Estimated by a model fitted to DFT

monoclinic ZrO2 (P21/c), sodium atom occupying a zirconium site paired with an oxygen atom at an interstitial site
functional: ML-predicted HSE06
remark: shallow levels aren't counted
position of the 0/-1 level above the VBM: 1.21 eV